Machine-learning estimates, not calculations

Calculations on the complex formed by the K interstitial and substitutional Pd in Si with ML-estimated HSE (remark: shallow levels aren't counted) yield an ε(0/−) − E_v of 0.99 eV.